Predictions of a model fitted to DFT for materials that may not exist:

| formula | functional | remark | n-type Schottky barrier [eV] |
|---|---|---|---|
| Mg (10-10)/NaHoS2 (0001) | ML-r2SCAN+rVV10 with HSE06 band edges | this method failed a lab check; 4f levels left out | 0.8 |
| hexagonal Co (0001)/IrP3 (110) | ML-r2SCAN+rVV10 with HSE06 band edges | this method failed a lab check | 1.0 |
| I4/mcm CoSn2(100) on I-42d CuGaSe2(101) | ML-r2SCAN+rVV10 with HSE06 band edges | this method failed a lab check | 0.6 |
| TiSi (210)/InGaSb2 (001) [zincblende (100)] | ML-r2SCAN+rVV10 with HSE06 band edges | this method failed a lab check | 0.1 |